Crystal & Space group & Functional & Remark & Result \\
\hline
non-crystalline Hf$_{27.7}$Al$_{8}$Zr$_{4.4}$O$_{26.9}$N$_{32.9}$ & - & ML-r2SCAN+rVV10 & a learned potential made the glass & Young's modulus 166 GPa \\
(001) triclinic C$_{14}$H$_{26}$MgO$_{20}$S$_{2}$ surface & P$\bar{1}$ & ML-r2SCAN+rVV10 & - & E$_{vac}$ − E$_{VBM}$ 5.77 eV \\